compound; space group; system; method; remark; result
PdCu2Be6; I4/mmm; -; ML-r2SCAN+rVV10; -; G 94 GPa
B4CNb5; #115; -; ML-r2SCAN; -; G 194 GPa
Cu2MgSSe3Si; #8; -; ML-r2SCAN; -; average lattice thermal conductivity κL at 300 K without isotope scattering (Boltzmann transport equation, r2SCAN) 4.6 W/mK
Ba3Al2O6; I4/mmm; Al on Ba's site, in the growth that favours it most; ML-r2SCAN with HSE06 band edges; further charges may be stable; ΔHf (EF = E_VBM + Eg/2) 1.23 eV
MoN10NbTaWZr2; #15; -; ML-r2SCAN; -; bulk modulus B0 198 GPa
(10-10) GaPt surface; #194; -; ML-RPBE; -; RPBE adsorption energy of S 0.04 eV
O6Pb2TiZr; #107; N substituting for O (N_O); an ML model of the study of a defect (r2SCAN, against HSE06's band edges); further charges may be stable; formation energy of the defect with the Fermi level at mid-gap, under growth conditions that favour it 2.63 eV
Mn2NbO7Sb; #8; -; ML-r2SCAN+U; -; electron effective mass 0.90 m_e